Surrogate-model predictions

Q: What does ML-r²SCAN+rVV10 give for pyrochlore Bi2Ru2O7(100)/tetragonal Ir3Si(001)?
A: The work of separation is 2.18 J m⁻².

Task: estimate the ML-r²SCAN+rVV10 result for hexagonal SrAg5(11-21)/face-centered cubic Al(111).
Answer: work of separation 1.87 J m⁻²

Task: estimate the ML-r²SCAN+rVV10 result for Pm-3n Nb3Pt(100) on P21/c TaON(100) (remark: this method failed a lab check: work of separation).
Answer: work of separation 3.26 J m⁻²

Q: What does ML-r²SCAN+rVV10 give for hexagonal Cr2AlC(0001)/hexagonal MoP(10-11)?
A: The work of separation is 4.88 J m⁻².

Task: estimate the ML-r²SCAN+rVV10 result for R-3m Bi(0001) on Fd-3m PrPt2(100).
Answer: work of separation 1.61 J m⁻²

Task: estimate the ML-r²SCAN+rVV10 result for I4/mcm W2B(001) on R-3m NaInS2(10-14) (remark: this method failed a lab check: work of separation).
Answer: work of separation 2.34 J m⁻²

Task: estimate the ML-r²SCAN+rVV10 result for chalcopyrite CuAlTe2(001)/cubic NaCl(100).
Answer: work of separation 0.12 J m⁻²

Q: What does ML-r²SCAN+rVV10 give for H-phase Ti2AlN(0001)/cubic ZrO2(110) (remark: this method failed a lab check: work of separation)?
A: The work of separation is 2.78 J m⁻².